Crystal & Space group & System & Functional & Remark & Result \\
\hline
Fm$\bar{3}$m strontium fluoride (110)/I$\bar{4}$2d copper indium sulfide (110) stack & - & - & ML-r2SCAN+rVV10 & this method failed a lab check & work of separation 0.72 J/m² \\
In$_{10}$Sn$_3$ & P6$_3$/m, #176 & (10$\bar{1}$0) surface plane & ML-BEEF-vdW, on RPBE's structures & - & adsorption energy of CO by BEEF-vdW -0.05 eV \\
TlN2F2 & C2/m & - & ML-r2SCAN+rVV10 & - & electron effective mass 2.06 m_e \\
AlGe$_2$N$_3$ & Cc, #9 & - & ML-HSEsol & - & predicted band gap 2.62 eV \\
Li2SrP2 & I4/mmm & interstitial P, in the growth that favours it most & ML-r2SCAN with HSE06 band edges & further charges may be stable & formation energy with Fermi level in mid gap 2.05 eV \\
Mg$_2$CoGeRh & Cm, #8 & - & ML-r²SCAN & - & shear modulus 49 GPa \\
crystalline NiW on amorphous ZrO2 & - & - & ML-r²SCAN & a learned potential made the glass & unrelaxed work of separation 3.09 J/m² \\
BRu & Pmma, #51 & - & ML-r²SCAN & - & shear modulus 183 GPa \\
Sb$_2$S$_6$O$_{21}$ & P$\bar{1}$, #2 & Sb-site Te & ML-r2SCAN+rVV10 with HSE06 band edges & further charges may be stable & transition level above valence band (+1/0) 3.22 eV \\
AgCuMgF6 & P-31c & - & ML-r2SCAN and HSE06 & - & electronic permittivity 5.61 \\
Be3GaAsTe3 & P3m1 & Ga on As's site, in the growth that favours it most & ML-r2SCAN+rVV10 with HSE06 band edges & further charges may be stable & formation energy with Fermi level in mid gap 1.62 eV \\
amorphous Sb69Ta20Sr11 oxide & - & - & an ML model of a learned potential & - & density 5.05 g/cm³ \\